These calculated values have been blurred a little, so none is exact

* HfO2 in Pca21, N_O-Sc_Hf pair: approximate HSE06 transition level for +2/+1 relative to the VBM 2.1 eV
* α-Al2O3, complex of a Ge atom occupying an Al site and a vacancy on the Al site: approximate HSE06 (remark: Ge_Al–v_Al can rearrange into a lower defect; v_Al can rearrange into a lower defect) binding energy (positive if they attract) (Ge_Al(+1) + v_Al(-1) → Ge_Al–v_Al(0)) 0.94 eV